Estimates, from a fitted model

For each compound: ML-estimated Young's modulus [GPa]; ML-estimated average volume per atom [Å³]; ML-estimated characteristic Debye temperature [K]; ML-estimated melting point T_m [K]
Pd$_7$Pt$_3$ 156 14.82 267 1800
Ni2Mo 272 12.23 457 1700
Ag$_8$GeO$_6$ 45.3 15.07 196 1100
LiSe2 45.8 21.0 247 750
Lu2MgGe2 142 21.1 319 1900
N$_2$Na$_8$O 39.0 19.40 346 830
Ti$_{0.08}$Mo$_{0.92}$C 501 10.49 757 2700
Zr3SiC2 298 14.82 595 2700
Ga$_2$S$_3$V 75 19.32 300 1400
In$_2$Pd 80 20.9 224 1100
Nb0.7904Hf0.0416B2 520 9.07 837 3200
Sr$_5$Ta$_{3.1}$V$_{0.9}$Se$_{15}$ 45.3 25.8 183 1300
Ru0.5Zr0.5B2 424 9.42 720 2500
As$_2$BaCs$_2$O$_7$ 43.1 19.35 235 1200
C$_4$GaLu$_6$Si 180 17.02 339 2200
Hf$_4$HCN$_4$ (Fm$\bar{3}$m) 358 11.29 455 2700